Estimates, from a fitted model

For each compound: ML-estimated highest phonon frequency ω_max [cm⁻¹]; ML-estimated thermal conductivity [W/(cm K)]; ML-estimated melting point [K]; ML-estimated formation enthalpy [eV per atom]
B6TeO12 1623, 0.051, 840, -2.24
Ag₃TaO₈ 785, 0.051, 1100, -0.83
CsNF₄ 1071, 0.0074, 380, -1.50
Ti4NiP2 460, 0.081, 2000, -1.04
Cr₂CdN₀.₀₄O₃.₉₆ 679, 0.068, 2200, -2.11
Fe₄NiHgS₈ 394, 0.0201, 1200, -0.51
AgNaF₃ 497, 0.0199, 770, -1.89
Ta₂BaSe₆ 252, 0.0106, 1500, -1.17
Ni₂ZrC₃O₇ 1510, 0.0435, 1400, -1.65
TeS₂ [C2] 380, 0.0185, 580, -0.01
Hg₂FeC₄Cl₂O₄ 1756, 0.0159, 630, -0.70
Ba0.66Eu0.34Ge3Pt 243, 0.125, 1300, -0.66
SbCl₃O₉ [P6₃] 1100, 0.0197, 370, -0.25
Mn₂Rb₃I₉ 174, 0.0052, 750, -1.14
InNa₃O₃ 590, 0.0369, 1300, -1.71
Sm₀.₉₆Lu₀.₀₄N 373, 0.0477, 2700, -1.75
CaNbSe₂N 630, 0.0211, 1500, -1.36
Tb₅AsO₁₀ 741, 0.0244, 2200, -3.46
W3Bi4O12 850, 0.0217, 1200, -1.73
Sn₀.₉₉Si₀.₀₁O₂ 802, 0.72, 2100, -2.00
Cd₀.₅₆Hg₀.₄₄Te 155, 0.0109, 1100, -0.35
FeCeO₃ 616, 0.056, 2100, -2.88
CrTa₂S₄ 420, 0.0284, 1700, -1.14
Rb₄GeSe₄ 273, 0.0064, 950, -1.18
Ba₂RbIO₆ 723, 0.0110, 1600, -2.03
ScFe3(BO3)4 1300, 0.080, 1500, -2.44
MoReCr₃Ta₂O₁₅ 880, 0.0419, 1800, -2.42
As2Se5 [R3c] 300, 0.0121, 480, -0.08
B₀.₉₇Ga₀.₀₃N 1310, 0.98, 1800, -1.29
BiP 276, 0.077, 770, -0.02
Al6GePd 356, 0.316, 1000, -0.30
NaF₀.₁Cl₀.₉ 207, 0.0421, 1000, -2.17